Formula, Space group, Method, Phonon free energy at 600 K [meV atom⁻¹]
Sn2InCa12N2, "P63/mmc, hexagonal", ML-DFT-r2SCAN, -162
SrLa2O4, I41, ML-DFT-r2SCAN, -111
Zn2Mg7Ba7Se8S8, "P4/mmm, tetragonal", ML-r²SCAN+U, -171
AgCsF3, "Pnma, orthorhombic", ML-DFT-r2SCAN, -173
SrHg2(BO3)2, P212121, ML-DFT-r2SCAN, -49
Zn12Ru4Ce, "Im-3, cubic", ML-DFT-r2SCAN, -169
CrTi2N4, Fd-3m, ML-DFT-r2SCAN, -14
ZrH2V2O6, "P-3, trigonal", ML-r²SCAN+rVV10, 13
Zn3CdNi6O16, Pbcm, ML-r²SCAN+U, -23
C20H20ZnN2O8, "P-1, triclinic", ML-r²SCAN+rVV10, 141
SrNiO2(O2), P-1, ML-DFT-r2SCAN, -56
ZnSc2CaSrO6, "P4mm, tetragonal", ML-DFT-r2SCAN, -68